Estimates, from a fitted model

# ML-estimated bandgap [electronvolts]
Ga2CuS4 (Fd-3m) is 1.20
EuScCuSe3 is 1.40
Ni2Se3O8 is 4.09
Rb2AgInBr1.28I4.72 is 2.03
ordered CsTe0.5Se1.5 is 1.78
Li2SrSiSe4 (I-42m) is 3.29
AgGeNO (Cmcm) is 2.36
ZnSeF is 2.31
Sr3Bi0.7B0.3P3O12 is 4.47
Sr2La0.7Y0.3NbO6 is 4.08
Mn0.44Zn0.56O is 3.13
CsYH4 (I4_1/a) is 4.15
AgCd2AlS4 is 2.56
Ca2Zr2FeO3F9 is 3.43
Sn0.05Si0.95S3 is 2.69
BiPbBrN2 (I4/mmm) is 1.32